Calculated results with some random noise added

| formula | space group | case | functional | remark | binding energy for neutral defects (isolated defects minus complex) [eV] |
|---|---|---|---|---|---|
| monoclinic ZrO2 | - | Ti-for-Zr substitution neighboring a Ga-for-Zr substitution | approximate HSE | - | 0.28 |
| CuAu-I ordered In0.5Ga0.5As | P-4m2 | Zn-for-Ga substitution neighboring a C-for-As substitution, ordered mixed crystal | approximate HSE | - | -0.32 |
| ordered Hf0.5Zr0.5O2 | Pc | Y-for-Hf substitution neighboring a Mg-for-Hf substitution, ordered mixed crystal | approximate HSE | Mg_Hf–Y_Hf can rearrange into a lower defect; the host may rearrange around Mg_Hf(0) | 1.29 |
| rutile SnO2 | P42/mnm | F on O's site next to Ta on Sn's site | approximate HSE | - | -0.24 |